Approximate values from a learned model for possibly hypothetical materials

- molybdenum mononitride/c-BN(001) metal-semiconductor junction: ML-r2SCAN meta-GGA interface energy -0.91 J/m²
- ScPt/aluminum phosphide (001) metal-semiconductor junction: ML-r2SCAN meta-GGA interface energy 0.47 J/m²
- ScCu₂Ga/gallium arsenide (001) metal-semiconductor junction: ML-r2SCAN meta-GGA interface energy 0.11 J/m²
- ErAs on AlN(000-1): ML-r2SCAN meta-GGA interface energy 2.10 J/m²
- zirconium tritelluride/gallium antimonide (001) metal-semiconductor junction: ML-r2SCAN meta-GGA interface energy 0.41 J/m²
- Er₅Si₃/aluminum arsenide (110) metal-semiconductor junction: ML-r2SCAN meta-GGA interface energy -0.35 J/m²
- Au₃Zn/aluminum arsenide (001) metal-semiconductor junction: ML-r2SCAN meta-GGA interface energy 0.50 J/m²
- lanthanum monogermanide/4H-SiC(0001̄) metal-semiconductor junction: ML-r2SCAN meta-GGA interface energy 1.73 J/m²
- HfMo₂/indium phosphide (110) metal-semiconductor junction: ML-r2SCAN meta-GGA interface energy 0.07 J/m²
- ScPd₂Ga/cadmium telluride (110) metal-semiconductor junction: ML-r2SCAN meta-GGA interface energy 0.24 J/m²
- magnesium/boron phosphide (110) metal-semiconductor junction: ML-r2SCAN meta-GGA interface energy 0.83 J/m²
- LaZn₄/silicon(001) metal-semiconductor junction, with segregated O: ML-r2SCAN meta-GGA interface energy -0.35 J/m²
- RhIn on AlGaN2(0001): ML-r2SCAN meta-GGA interface energy 1.75 J/m²
- copper diselenide/O-terminated diamond(110) metal-semiconductor junction: ML-r2SCAN meta-GGA interface energy 2.24 J/m²
- MoAl5 on GaN(0001): ML-r2SCAN meta-GGA interface energy -0.63 J/m²
- NbPtSi/silicon(110) metal-semiconductor junction: ML-r2SCAN meta-GGA interface energy 1.01 J/m²
- ScIn₃/4H-SiC(0001̄) metal-semiconductor junction: ML-r2SCAN meta-GGA interface energy 1.30 J/m²
- Zr2Cu on AlGaN2(0001): ML-r2SCAN meta-GGA interface energy -0.76 J/m²
- La2Sn5 on diamond(110): ML-r2SCAN meta-GGA interface energy 4.02 J/m²
- erbium monosilicide/Ga₂AsP(001) metal-semiconductor junction: ML-r2SCAN meta-GGA interface energy -0.45 J/m²
- ZrBi/Cd₂SeTe(001) metal-semiconductor junction: ML-r2SCAN meta-GGA interface energy -0.08 J/m²
- PtZn/InGaAs₂(001) metal-semiconductor junction: ML-r2SCAN meta-GGA interface energy 0.89 J/m²
- ScNi₂/silicon(111) metal-semiconductor junction, with segregated Hf: ML-r2SCAN meta-GGA interface energy -0.45 J/m²
- Zr3Ir on β-Ga2O3(100): ML-r2SCAN meta-GGA interface energy -3.93 J/m²